Surrogate-model predictions

Within surrogate r2SCAN+rVV10, the Ba(110)–C-terminated antiperovskite-structured Ti3AlC(111) interface (remark: this method has passed no lab check, and failed one on pairs that react) is found to have a W_sep of 2.08 J m-2.

Pm-3m ZrRh3(100) on I-42d CuInSe2(101) was studied in surrogate r2SCAN+rVV10 (remark: this method failed a lab check: work of separation), where its W_sep equals 2.6 J m-2.

MoP(10-11) (P-6m2) on YF3(010) (Pnma) was studied in surrogate r2SCAN+rVV10 (remark: this method failed a lab check: work of separation), where its W_sep equals 0.74 J m-2.

SrTiO3(100) (Pm-3m) on HfPdSn(100) (F-43m) was studied in surrogate r2SCAN+rVV10, where its W_sep equals 1.62 J m-2.

V(111) (Im-3m) on Al(100) (Fm-3m) was studied in surrogate r2SCAN+rVV10, where its W_sep equals 3.77 J m-2.

Within surrogate r2SCAN+rVV10, YGe(001) (Cmcm) on ZrMo2(110) (Fd-3m) is found to have a W_sep of 2.87 J m-2.

CuInSe2(110) (I-42d) on RbSmS2(0001) (R-3m) was studied in surrogate r2SCAN+rVV10, where its W_sep equals 0.23 J m-2.

Within surrogate r2SCAN+rVV10, the Os(0001)–β-NaFeO2-structured LiGaO2(100) interface (remark: this method failed a lab check: a work of adhesion's change between two substrates) is found to have a W_sep of 2.02 J m-2.